GaAs0.25Sb0.75/InP on Al0.4375Ga0.5625As(001) by ML-HSE06 + spin-orbit coupling (remark: this method failed a lab check) → valence band offset ΔE_v (positive if lower in InP) 1.19 eV
Bi12SiO20(100) contacted by HfC(100) by ML-r²SCAN+rVV10 with HSE06 band edges (remark: this method failed a lab check) → n-type Schottky barrier height 1.07 eV
a-S-Te-As-Ge (27 at.% Te, 15 at.% As and 15 at.% Ge, balance S) by ML-r²SCAN+D3 (remark: a learned potential made the glass) → energy of formation per atom -0.08 eV atom⁻¹
CoO-terminated PtCoO2(01−11)–Sn(100) interface by ML-r²SCAN+rVV10 (remark: this method failed a lab check) → work of separation (WoS) 1.86 J m-2
Berthollet's salt (KClO3) (space group Pnma, no. 62), (121) surface plane by ML-r2SCAN meta-GGA → γ_surf 0.19 J m-2
Ac1 Al1 Li2 S4 (space group P3_121, no. 152) by ML-r2SCAN meta-GGA → static dielectric constant ε_0 11.2
As3 La1 Nb5 (space group Cmcm, no. 63) by ML-r2SCAN meta-GGA → ΔE_f -0.78 eV atom⁻¹
arsenic(II) sulfide (AsS) (space group Pbcn, no. 60), Ge at the S position, in the growth limit that most favours this defect by ML-r²SCAN+rVV10 with HSE06 band edges (remark: further charges may be stable) → defect formation enthalpy with the Fermi energy at midgap 1.52 eV